Estimates, from a fitted model

For each compound: ML-estimated heat of formation [eV per atom]; ML-estimated thermal conductivity [W/(m K)]
Ca2HPO5 -2.91, 2.57
orthorhombic NaTeH5 [Pnma] -0.04, 1.48
GaRh2 -0.48, 13.7
monoclinic SnMo2O8 [C2/c] -1.90, 3.43
Pd2CoI3Br4 -0.42, 1.12
V3Cs4Se14 -0.82, 0.62
Co0.85Ni0.15As2.92 -0.24, 7.4
orthorhombic PtSr [Cmcm] -0.77, 33.3
Fe3SiB6O14 -2.47, 6.0
P5Si3 -0.24, 19.8
Eu2Bi -0.98, 1.34
AsCl5 -0.59, 1.33
PRu2C6Br7O6 -0.63, 1.93
Tl4.16Mg1.84 -0.04, 36.8
In2SnO4F2 [Pnma] -2.17, 6.5
RuNaF5 -2.28, 1.91
Sn3Zr -0.45, 29.7
HoFeS3 -1.45, 1.70
AgLi2ClO -1.60, 1.54
monoclinic ZrI4 [C2/c] -1.01, 0.76
Al3Ta3Tb -0.32, 17.0
Na4LaO5 -2.03, 2.54
HMoBr6 -0.52, 1.16
Nb3Sm2F21 -3.53, 1.29
ZrCs2I6 -1.47, 0.463
SrH4SO6 -1.75, 1.04
Sn3La4 -0.86, 1.10
CsCl0.06Br0.94 -2.12, 0.75
Al2MgSr2O6 -3.35, 2.86
ScNaCs2F6 -3.60, 1.37
Sn4Li -0.17, 31.3
Al4Tl 0.04, 84